Rough figures, taken from calculations and perturbed at random

With approximate hybrid DFT (HSE06), we obtain for a Ga atom occupying an In lattice site paired with F in an interstitial position in bixbyite indium oxide (remark: Ga_In–F_i(+1) can rearrange into a lower defect; Ga_In–F_i(+1) is lower with its parts further apart; Ga_In–F_i can rearrange into a lower defect) a transition level above valence band (+1/0) of 0.48 eV.